Neural-network predictions for possibly hypothetical materials (not first-principles results).

crystal & symmetry & case & functional & remark & result \\
\hline
Zn3Si6P8 & P4332 & - & ML-DFT (r2SCAN) & - & K_0 79 GPa \\
cubic CdSe(110) on top of orthorhombic LaGaO3(001) & - & - & ML-r2SCAN+rVV10 with HSE06 band edges & - & valence-band offset (CdSe minus LaGaO3) 1.83 eV \\
Bi4O3(AsO4)2 & P-1 & - & ML-r2SCANh & - & heat of formation -1.36 eV/atom \\
single-layer ZrS3/Pd(100) interface & - & - & ML-r2SCAN+rVV10 with HSE06 band edges & this method failed a lab check & Φ_Bn 0.46 eV \\
(001)-oriented MnNbFe2OF10 surface & P2 & from the bulk band edges & ML-hybrid DFT (HSE06) & - & valence band maximum below the vacuum level 6.45 eV \\
Ho2GeBr2 & P-3m1 & - & ML-hybrid DFT (HSE06) & 4f levels left out & predicted energy gap 0.45 eV \\
amorphous CoZrBP alloy (atomic ratio Co:Zr:B:P = 62:12:10:16) & - & - & ML-DFT (r2SCAN) & a learned potential made the glass & dens. 7.65 g/cm³ \\
rhombohedral Bi(01-12) with a cubic Pt(100) overlayer, fit 4 & - & - & ML-r2SCAN+rVV10 & this method failed a lab check & interfacial work of separation 2.61 J/m^2 \\
a-GeAsTe (atomic ratio Ge:As:Te = 21:29:50) & - & - & ML-r2SCAN+rVV10 & a learned potential made the glass & dens. 5.25 g/cm³ \\
(11-20)-oriented CaRh3Te6 surface & P-31m & - & ML-RPBE & - & DFT (RPBE) adsorption energy for O* 1.01 eV \\
monolayer WSSe (Se side down) on Au(111) & - & - & ML-r2SCAN+rVV10 with HSE06 band edges & this method failed a lab check & Φ_Bn 1.15 eV \\
Cs2BiTe2I & P-3m1 & - & ML-r2SCAN+rVV10 & - & m_h* 1.64 m_e \\